These calculated values have been blurred a little, so none is exact

ferroelectric orthorhombic HfO2, magnesium-carbon pair (Mg(Hf)–C(O)) by approximate HSE06 (remark: the host may rearrange around C_O(+4)) => binding energy Eb (C(O) (q = +4) + Mg(Hf) (q = -2) → (C(O)-Mg(Hf)) (q = +2), positive = bound) 3.68 eV